Approximate values from a learned model (not first-principles results):

- Co(0001) coating on In2O3(0001) (corundum type): ML-r2SCAN+rVV10 with HSE06 band edges n-type Schottky barrier -0.3 eV
- Pb(001) coating on delafossite-type CuAlO2(01−12): ML-r2SCAN+rVV10 with HSE06 band edges n-type Schottky barrier 1.4 eV
- Ga(010) coating on rhombohedral perovskite-type LaAlO3(11−20): ML-r2SCAN+rVV10 with HSE06 band edges n-type Schottky barrier 1.4 eV
- Bi(0001) coating on lithium niobate-type LiTaO3(10−10): ML-r2SCAN+rVV10 with HSE06 band edges n-type Schottky barrier 1.6 eV
- CuAu(101) on MgF2(101) (rutile structure): ML-r2SCAN+rVV10 with HSE06 band edges n-type Schottky barrier 3.6 eV
- Sr(111) on CaF2(110) (fluorite structure): ML-r2SCAN+rVV10 with HSE06 band edges n-type Schottky barrier 1.8 eV
- Bi(0001) coating on In2O3(110) (bixbyite type): ML-r2SCAN+rVV10 with HSE06 band edges n-type Schottky barrier 0.1 eV
- NiAl(110) coating on Al-terminated γ-LiAlO2-type LiAlO2(101): ML-r2SCAN+rVV10 with HSE06 band edges n-type Schottky barrier 2.9 eV